Rough figures, taken from calculations and perturbed at random.

System: interstitial nickel (Ni(i)) diffusion in Cu2O (Pn-3m, cuprite, charge state +1, unpaired electrons: 1); functional: approximate HSE; three-dimensional migration energy: about 0.3 eV.
At the approximate HSE level, the energy barrier for migration along [0 0 1] for interstitial copper (Cu(i)) diffusion in SnO2 (P42/mnm, rutile, charge state +1) is 0.2 eV.
System: interstitial palladium (Pd(i)) diffusion in BN (P63/mmc, hexagonal, charge state 0); functional: approximate r²SCAN; ΔEm for migration in the (0 0 1) plane: about 0.10 eV.
Note that the approximate r²SCAN three-dimensional migration energy for H migration by the interstitial mechanism in Ir (Fm-3m, fcc) is 0.05 eV.
As for interstitial hafnium (Hf(i)) diffusion in GeO2 (P3121, α-quartz, charge state +2) (remark: The program warned of excitonic_instability at the lowest form or on the highest hop, so an electronic state may not be the lowest; At the highest saddle the closed shell isn't the lowest electronic state), the energy barrier for migration along [0 0 1] with approximate r²SCAN comes out at about 1.72 eV.
For F migration by the interstitial mechanism in SiO2 (P3221, α-quartz, charge -1), we find the approximate r²SCAN energy barrier for migration along [0 0 1] to be 0.3 eV.
The energy barrier for migration along [1 0 0] that approximate r²SCAN assigns to vacancy-mediated tungsten diffusion on the titanium sublattice in TiO2 (I41/amd, anatase, charge state -2) is 2.35 eV.
Note that the approximate HSE three-dimensional migration energy for interstitial calcium (Ca(i)) diffusion in TaLiO3 (R3c, rhombohedral, charge state +2) (remark: In r2SCAN the search met a form with two or more host atoms on other elements' sites, 3.2 eV under the path's top) is 4.2 eV.
Density functional theory with approximate HSE puts the ΔEm for migration in the (0 0 1) plane for vacancy-mediated indium diffusion on the aluminum sublattice in AlN (charge state -3) at about 2.02 eV.
Approximate r²SCAN puts the energy barrier for migration along [1 2 -1] for Ga migration by the interstitial mechanism in LaAlO3 (R-3c, rhombohedral, charge +3) at 0.5 eV.
For a system consisting of vacancy-mediated arsenic diffusion on the phosphorus sublattice in GaP (charge state +1), the approximate HSE three-dimensional migration energy is 2.95 eV.
Density functional theory with approximate HSE puts the three-dimensional migration energy for interstitial lanthanum (La(i)) diffusion in SiC (F-43m, 3C, charge state +3) at 3.43 eV.
In approximate HSE, the three-dimensional migration energy associated with C migration by the vacancy mechanism in Y2O3 (Ia-3, bixbyite, on O's site, paired with a vacancy of O, charge -2) (remark: At the highest saddle the closed shell isn't the lowest electronic state) is 2.0 eV.
The approximate HSE value of the three-dimensional migration energy for vacancy-mediated boron diffusion on the gallium sublattice in GaSb (charge state -3) is 2.62 eV.
The approximate HSE three-dimensional migration energy for interstitial molybdenum (Mo(i)) diffusion in ZnS (F-43m, zinc-blende, charge state 0) (remark: At the highest saddle the closed shell isn't the lowest electronic state; If the spin changes on the way, to 4 unpaired electrons, the barrier in r2SCAN could be as low as 0.73 eV; If the spin changes on the way, to 4 unpaired electrons, the barrier in HSE06 could be as low as 0.77 eV; If the spin changes on the way, to 2 unpaired electrons, the barrier in r2SCAN in the smaller cell could be as low as 1.20 eV) is 1.0 eV.
If you need the three-dimensional migration energy for interstitial tin (Sn(i)) diffusion in Al5Y3O12 (Ia-3d, garnet, charge state +4) (remark: r2SCAN's barrier changed by -0.30 eV from the smaller supercell to the larger, so it may not be converged in the cell's size; In r2SCAN a form with the displaced host atom further from the guest, or the host further rearranged, lies up to 0.2 eV below the lowest compact form), approximate HSE gives about 2.18 eV.
